Predictions of a model fitted to DFT for known or invented materials (not calculations).

Crystal; Space group; Functional; ΔEf [eV per atom]
Co12CaB6; R-3m; ML-r2SCAN; -0.19
Y2O2Te; I4/mmm; ML-r2SCAN+rVV10; -3.29